K2Sr3V2O8(CO3) (space group P-1); ML-r²SCAN+U; K_0 59 GPa